1. interface of Al₀.₀₆₂₅In₀.₉₃₇₅P with In₀.₆₂₅Ga₀.₃₇₅As₀.₅P₀.₅, pseudomorphic on GaAs(110): ML-HSE06+SOC (remark: this method failed a lab check) electron barrier from the first layer into the second -0.1 eV
2. Cs₂In₄Te₇As₂Se in P3̄1m, trigonal: ML-DFT-r2SCAN energy of formation -0.6 eV/atom
3. Pm-3m SrTl(111) on F-43m GaSb(111)A: ML-r2SCAN+rVV10 (remark: this method failed a lab check) work of separation 1.4 J/m²
4. Fr₂CsInF₆ in Fm3̄m, cubic: ML-DFT-r2SCAN energy of formation -3.0 eV/atom
5. CaGeS₂ in C2/m, monoclinic: ML-r2SCAN+rVV10 mean electron mass 0.27 m_e
6. Nb₄CoAl in P4/mcc, tetragonal: ML-DFT-r2SCAN plasma frequency 2.5 eV
7. GaAs0.1875Sb0.8125/Cd0.1875Mg0.8125Se on InP(001): ML-HSE06+SOC (remark: this method failed a lab check) electron barrier from the first layer into the second 0.0 eV
8. TeS7 in P21, at 300 K: ML-DFT-r2SCAN isotopically pure lattice thermal conductivity 0.9 W/(m K)
9. P63/mmc Ti(10-10) on I-42d AgInSe2(110): ML-r2SCAN+rVV10 with HSE06 band edges (remark: this method failed a lab check) electron barrier -0.3 eV
10. Mg4SrCl10 in I4/m: ML-DFT-HSE06 predicted band gap 6.7 eV
11. AgAu5Se3 in P63/mcm: ML-r2SCAN+rVV10 predicted band gap 0.0 eV
12. (1 1 0)-oriented Nb₂₄GaBi₇ surface in C2/c, monoclinic: ML-DFT-r2SCAN work function 4.1 eV
13. V3B2 on GaN(000-1): ML-DFT-r2SCAN interface energy 1.8 J/m²
14. Y₃Ta₂Sn₂N in Fmm2, orthorhombic: ML-DFT-r2SCAN mean linear thermal expansion at 300 K 8 ppm/K
15. Mo2N on CdSe(10-10): ML-DFT-r2SCAN interface energy 1.1 J/m²
16. CuPd(110) on LaInO3(100) (orthorhombic perovskite structure): ML-r2SCAN+rVV10 with HSE06 band edges electron barrier 1.9 eV